RuPt9In2 (P4/mmm) by ML-r2SCAN => log moment slope with log volume 1.26
MnNiAlGa (I-42m) by ML-r2SCAN => log moment slope with log volume 0.93
Hf8V3CrRu12 (I4/m) by ML-r2SCAN => log moment slope with log volume 1.28
Tm4Al3Fe4Te10 (F-43m) by ML-r2SCAN (remark: 4f moments left out) => log moment slope with log volume 0.50
TiGa5Fe2Si4Ni (Cmmm) by ML-r2SCAN => log moment slope with log volume 5.58
CH7ClRuN2O6 (Pnma) by ML-r2SCAN+rVV10 => log moment slope with log volume 0.06
La2CrIrGe4 (R-3) by ML-r2SCAN => log moment slope with log volume 0.82
La2Ni3CuGe4 (P-4m2) by ML-r2SCAN => log moment slope with log volume 1.55
Al2Zr2Ir15 (R-3m) by ML-r2SCAN => log moment slope with log volume 5.74
Ni2TaSi (Cmcm) by ML-r2SCAN => log moment slope with log volume 3.53
Lu12ZnFeSn4 (Ibca) by ML-r2SCAN => log moment slope with log volume 1.78
Mn4CrSe4 (I-42m) by ML-r2SCAN => log moment slope with log volume 0.28
C8H24CrGe4N2P10 (I-4) by ML-r2SCAN+rVV10 => log moment slope with log volume 0.13
V4Ni5Si (P4/mmm) by ML-r2SCAN => log moment slope with log volume 4.67
BaPaMoO6 (P-31c) by ML-r2SCAN => log moment slope with log volume 0.17